Surrogate-model predictions

I in place of one O atom next to a Cu atom at an interstitial site in monoclinic HfO2 (P21/c) was studied in ML-predicted HSE06 (remark: shallow levels aren't counted), where its ε(+3/+2) referenced to the valence band edge equals 2.01 eV.